A fitted model's guesses for possibly hypothetical materials

* cubic YMg(110) contact to rhombohedral TlBiS2(0001): ML-r2SCAN+rVV10 with HSE06 band edges (remark: this method failed a lab check) electron injection barrier -0.45 eV
* Pm-3m HoHg(110) on C2/m SrBi2O4(100): ML-r2SCAN+rVV10 with HSE06 band edges (remark: this method failed a lab check; 4f levels left out) electron injection barrier 0.14 eV
* anti-ThCr2Si2-type Gd2BiO2(001) contact to trirutile ZnSb2O6(100): ML-r2SCAN+rVV10 with HSE06 band edges (remark: this method failed a lab check; 4f levels left out) electron injection barrier -0.63 eV
* cubic SrTl(110) contact to trigonal MgI2(0001): ML-r2SCAN+rVV10 with HSE06 band edges (remark: this method failed a lab check) electron injection barrier 0.24 eV
* δ-NbN(100) contact to orthorhombic Rb2ZnCl4(010): ML-r2SCAN+rVV10 with HSE06 band edges (remark: this method failed a lab check) electron injection barrier 0.79 eV
* P-3m1 ZrTe2(0001) on F-43m GaP(100), fit 2: ML-r2SCAN+rVV10 with HSE06 band edges (remark: this method failed a lab check) electron injection barrier 2.05 eV
* hexagonal Mo2GaC(0001) contact to rock-salt KI(100): ML-r2SCAN+rVV10 with HSE06 band edges (remark: this method failed a lab check) electron injection barrier 0.91 eV
* B2 TbMg(110) contact to rhombohedral LaAlO3(0001): ML-r2SCAN+rVV10 with HSE06 band edges (remark: this method failed a lab check; 4f levels left out) electron injection barrier 0.71 eV